Estimated by a model fitted to DFT

Fm-3m PrH2(111) on Pm-3m SrTl(111) was studied in ML-r2SCAN+rVV10, where its W_sep equals 1.04 J/m^2.
a Pa-3 PdSb₂(100)/R-3m RbLaSe₂(10-14) stack was studied in ML-r2SCAN+rVV10 (remark: this method failed a lab check: work of separation), where its W_sep equals 0.54 J/m^2.
a Pm-3n Mo₃Ga(110)/Ia-3 Sc₂O₃(110) stack was studied in ML-r2SCAN+rVV10 (remark: this method failed a lab check: work of separation), where its W_sep equals 2.02 J/m^2.
P6/mmm LaZn5(10-10) on R3m NiS(11-20) was studied in ML-r2SCAN+rVV10, where its W_sep equals 2.55 J/m^2.
a Cmcm CaAg(010)/P-3m1 SrZn₂P₂(10-11) stack was studied in ML-r2SCAN+rVV10 (remark: this method failed a lab check: work of separation), where its W_sep equals 0.85 J/m^2.
a Pm-3m NbIr₃(111)/P6₃/mmc Dy(0001) stack was studied in ML-r2SCAN+rVV10, where its W_sep equals 4.24 J/m^2.
a Pm-3m ScAl₃(100)/Pm-3m AuZn(110) stack was studied in ML-r2SCAN+rVV10, where its W_sep equals 2.48 J/m^2.
a R-3m RbPrSe₂(10-14)/Pm-3m KHgF₃(110) stack was studied in ML-r2SCAN+rVV10, where its W_sep equals 1.16 J/m^2.
a Pm-3m HoTl(100)/Pnma Nb₂C(100) stack was studied in ML-r2SCAN+rVV10, where its W_sep equals 3.62 J/m^2.
Within ML-r2SCAN+rVV10, a Fm-3m Ni(111)/P-3m1 CaO₂H₂(0001) stack (remark: this method failed a lab check: work of separation) is found to have a W_sep of 0.44 J/m^2.
Within ML-r2SCAN+rVV10, an I4₁/a CaMoO₄(001)/Cmcm Gd₃NbO₇(010) stack is found to have a W_sep of 1.35 J/m^2.
a Fm-3m Pb(100)/Im-3m Fe(100) stack was studied in ML-r2SCAN+rVV10, where its W_sep equals 2.16 J/m^2.
Within ML-r2SCAN+rVV10, a Pm-3m ZrRu(100)/Pm-3m ScAl₃(100) stack is found to have a W_sep of 4.76 J/m^2.
Cmcm SrSn(111) on Pm-3m LaCd(110) was studied in ML-r2SCAN+rVV10, where its W_sep equals 1.47 J/m^2.
an I-42d ZnGeAs₂(101)/I-42d CuInSe₂(101) stack was studied in ML-r2SCAN+rVV10, where its W_sep equals 0.85 J/m^2.
Within ML-r2SCAN+rVV10, a Pm-3m ScPt₃(110)/Pnma LaScO₃(001) stack (remark: this method failed a lab check: work of separation) is found to have a W_sep of 2.09 J/m^2.
F-43m ZnSe(110) on Fm-3m Ba2MgWO6(110) was studied in ML-r2SCAN+rVV10, where its W_sep equals 0.67 J/m^2.
Within ML-r2SCAN+rVV10, P63/mmc Ta2GaC(0001) on Fd-3m ZrMo2(111) is found to have a W_sep of 6.21 J/m^2.
RuAl(110)/Si-terminated La₂SiO₅(010) was studied in ML-r2SCAN+rVV10 (remark: this method failed a lab check: a work of adhesion's change between two substrates), where its W_sep equals 1.04 J/m^2.
Within ML-r2SCAN+rVV10, P63/mmc Be(0001) on Fd-3m LuRh2(111) is found to have a W_sep of 4.36 J/m^2.
Within ML-r2SCAN+rVV10, Cu(001)/Y₂SiO₅(001) (remark: this method failed a lab check: a work of adhesion's change between two substrates) is found to have a W_sep of 1.03 J/m^2.
a P6₃/mmc PdTe(10-10)/F-43m GaP(100) stack was studied in ML-r2SCAN+rVV10 (remark: this method failed a lab check: work of separation), where its W_sep equals 1.33 J/m^2.
Pm-3m VIr3(110) on Fm-3m KCl(110) was studied in ML-r2SCAN+rVV10 (remark: this method failed a lab check: work of separation), where its W_sep equals 0.66 J/m^2.
Within ML-r2SCAN+rVV10, Pnnm Pd2B(110) on Cmcm BaZnOS(110) (remark: this method failed a lab check: work of separation) is found to have a W_sep of 1.58 J/m^2.